Within ML-r²SCAN, tetragonal Mn2Ga5Ge (001) [P4/mmm] is found to have a surface formation energy of 0.94 J m⁻².

Within ML-r2SCAN+rVV10, Ba2ZnZrSe5 [Cmc21] is found to have an effective hole mass of 0.92 m_0.

R-3 Mo3Te4(10-11) on Pnma GeSe(100) was studied in ML-r2SCAN+rVV10 (remark: this method failed a lab check), where its W_sep equals 0.37 J m⁻².

Sn(100)/ZrO2(001) (tetragonal zirconia type) was studied in ML-r2SCAN+rVV10 with HSE06 band edges, where its ΦBn equals 1.07 eV.

Within ML-r²SCAN, rhombohedral B3Ag5CuGe [R3m] is found to have a modulus of elasticity in shear of 36.8 GPa.

Within ML-DD-r2SCANH with spin-orbit coupling, cubic calcium nitride (Ca3N2) [Pn-3m] is found to have a predicted energy gap of 2.07 eV.

Within ML-r²SCAN, CdS(0001) covered by InP3 is found to have an energy per unit interface area of 0.58 J m⁻².

a film of crystalline VTiN2 on amorphous ZrO2, interfacial oxygen 2 nm⁻² was studied in ML-r²SCAN (remark: a learned potential made the glass), where its W_sep (unrelaxed) equals 3.29 J m⁻².